Output of a DFT surrogate (not calculations):

[ML-r2SCAN] Pd3AuSn6 intermetallic (R-3m, no. 166): plasma energy ħω_p = 5.62 eV